ML-r²SCAN+rVV10 predicts that B10H4O2Se2 [P21/c] has a hole effective mass mp* of 2.60 m0. ML-r²SCAN+rVV10 gives Fm-3m MnO(100) on I41/a BaMoO4(001) (remark: this method failed a lab check) an interface separation energy of 0.92 J m-2. ML-DFT-r2SCAN gives Sr2CuMg2 [Immm] a plasma frequency ωp of 4.21 eV. ML-r²SCAN+rVV10 gives LaSiN [Cmcm] a bulk modulus B0 of 108 GPa.